ML estimates for real and hypothetical materials.

With ML-r²SCAN, we obtain for Cs₂BaCl₄ (space group Pnma) a vibrational zero-point energy of 17.6 meV per atom. Calculations on K₂Mn₃Te₄ (space group P2/c) with ML-r²SCAN yield a vibrational zero-point energy of 20.8 meV per atom. With ML-r²SCAN, we obtain for RbZn2PH2 (space group P42/m) a vibrational zero-point energy of 79 meV per atom. With ML-r²SCAN, we obtain for Ba2Cu2As2O (space group C2/m) a vibrational zero-point energy of 27.4 meV per atom. Calculations on Y₃Sb₂Te (space group P3̄m1) with ML-r²SCAN+rVV10 yield a vibrational zero-point energy of 22.8 meV per atom. With ML-r²SCAN+U, we obtain for Ba₂BiTe₄ (space group I4/mmm) a vibrational zero-point energy of 14.1 meV per atom. Calculations on Fe₂W₃O₈ (space group P6₃mc) with ML-r²SCAN+U yield a vibrational zero-point energy of 69.6 meV per atom. Calculations on LiScGeO₄ (space group Pnma) with ML-r²SCAN yield a vibrational zero-point energy of 71.4 meV per atom. Calculations on RbNaThF₆ (space group P3̄) with ML-r²SCAN yield a vibrational zero-point energy of 40.2 meV per atom. With ML-r²SCAN, we obtain for Mg₄B₇F (space group P3̄m1) a vibrational zero-point energy of 89 meV per atom. With ML-r²SCAN, we obtain for V₂CaGeO₄ (space group I4̄2m) a vibrational zero-point energy of 58.7 meV per atom. Calculations on Al4PAs3 (space group P-43m) with ML-r²SCAN+rVV10 yield a vibrational zero-point energy of 48.2 meV per atom. Calculations on NiFeSbO₅ (space group C2/c) with ML-r²SCAN+U yield a vibrational zero-point energy of 70.6 meV per atom. Calculations on PO₂F (space group Cc) with ML-r²SCAN yield a vibrational zero-point energy of 98 meV per atom. Calculations on Na2Cr2H2F11 (space group Cm) with ML-r²SCAN+U yield a vibrational zero-point energy of 81 meV per atom. Calculations on Sc₂(PoO₃)₃ (space group P1̄) with ML-r²SCAN yield a vibrational zero-point energy of 59.6 meV per atom.